Approximate values from a learned model for known or invented materials (not calculations):

Mg2Ta4TiZnN8 [Pmc21] by ML-HSE06 → high-frequency relative permittivity 12
cubic Nb(111) on W(110) [Im-3m] by ML-r²SCAN+rVV10 (remark: this method failed a lab check) → interface separation energy 4.7 J m-2
ZrRu2O6 [P42/mnm] by ML-r²SCAN (remark: without LO-TO splitting) → top zone-centre optical mode 751 cm⁻¹
Cr [Fm-3m], dilute Se solute by ML-r²SCAN → impurity solution energy relative to its pure element 1.4 eV
junction between K0.5Na0.5TaO3 and LaAl0.25Sc0.75O3 on BaSnO3(001) by an ML model of a dielectric-dependent hybrid+SOC (remark: this method failed a lab check) → valence band offset ΔEv (positive if lower in the second layer) 0.1 eV
glassy Ti24Sn23Te48S5 by ML-r²SCAN+rVV10 (remark: a learned potential made the glass) → mass density (ρ) 5.5 g/cc
SrZr gate electrode on a-HfO2 by ML-r²SCAN (remark: a learned potential made the glass) → unrelaxed work of adhesion 2.7 J m-2
amorphous SiO2/HfO2 with an oxide layer of 50% Sn and 50% Tl by ML-r²SCAN (remark: a learned potential made the glass; this method failed a lab check; the HfO2 is largely crystalline) → Vth shift -0.65 V